Estimates, from a fitted model

Columns: ML-estimated heat of formation [eV/atom]; ML-estimated volume per atom [Å^3]; ML-estimated bulk modulus B [GPa]; ML-estimated thermal conductivity [W/m·K]
Mn3Si4TeO10 = -2.6, 14.3, 90, 2.4
CaHfZr2GeO9 = -3.4, 11.9, 177, 2.0
Co3Sn7 = -0.11, 19.0, 110, 15
H4SbO4Cl = -1.1, 11.7, 25.8, 2.2
Al2Nb = -0.40, 16.1, 141, 26
YbMg2PdRu2 = -0.36, 17.7, 117, 18
NdAgGe = -0.69, 22, 84, 1.9
Al4AgH13 = -0.01, 9.5, 32.5, 4.1
Ca2Tl2O5 = -1.9, 14.1, 116, 2.6
SrWF6 (R-3) = -3.2, 16.0, 31.9, 1.8
HfNb = -0.07, 20, 127, 18
LiScSe2 = -1.8, 21, 47.6, 2.6
Co2SiBa (Fm-3m) = -0.31, 20, 65, 9
LaGd4YO9 = -3.8, 15.7, 136, 2.5
PdNa = -0.16, 18.2, 58, 140
SeW2O3 = -1.7, 13.4, 130, 16
YFeSb2Rh2O11 = -1.9, 11.3, 195, 4.7
Ce0.98Pr0.02Br3 = -2.3, 31, 28.8, 0.79
Cs8SiTe6 = -1.1, 48, 11.9, 0.46
Cl6Cs2NaPr = -2.5, 32, 20.3, 0.66
RuV2 = -0.31, 13.5, 233, 50
Tm2Mo4O15 (P-1) = -2.5, 14.6, 57, 2.1
NbAl0.6Au1.4 = -0.31, 16.7, 180, 10
tribarium diantimonide = -1.2, 42, 29.4, 0.9